| compound | functional | remark | interfacial work of separation [J/m2] |
|---|---|---|---|
| trigonal SiO2(01-11) deposited on monoclinic Bi2O3(10-1) | ML-r2SCAN+rVV10 | this method failed a lab check | 1.4 |
| rhombohedral Bi2GeTe4(0001) deposited on rhombohedral InSe(0001) | ML-r2SCAN+rVV10 | this method failed a lab check | 0.2 |
| Pnma Co2Si(001) on I4/mmm MoSi2(101) | ML-r2SCAN+rVV10 | this method failed a lab check | 3.9 |
| monoclinic Pd5B2(100) deposited on cubic BaSnO3(100) | ML-r2SCAN+rVV10 | this method failed a lab check | 2.1 |